Estimates, from a fitted model

# ML-estimated fundamental gap [eV]; ML-estimated bulk modulus [GPa]; ML-estimated hardness [GPa]
Na₂Al₂SiS₆ | 4.02 27 2.37
Cu0.05Na0.95SmP2S6 | 2.44 35 2.25
Yb₃O₄F | 4.31 150 8.3
LiCu₃Ti₀.₉Zr₀.₁Se₄ | 1.84 46 2.95
Ba6B10O21 (P-1) | 5.98 50 4.41
Cd₇TiTe₅I | 1.17 33 1.30
lithium gadolinium bromide (Li₃GdBr₆) | 4.82 23 0.85
cobalt magnesium oxide (Co₂.₉Mg₀.₁O₄) | 1.68 220 13.1
PbSiS₃ | 2.63 31 1.58
aluminum gallium arsenide (Al₀.₅₈Ga₀.₄₂As) | 2.12 75 6.0
ZnPd₃(SeBr₂)₂ | 1.54 24 1.53
Cs₃Sb₀.₄Cr₁.₆Cl₉ | 2.40 14 1.12
Ca₀.₇₅SeSn₀.₂₅ | 1.79 51 2.16
MgSeI | 2.67 22 1.30
Ba₀.₃Ca₀.₇Al₂B₂O₇ | 6.43 100 8.2
TbZnNO | 2.82 150 8.4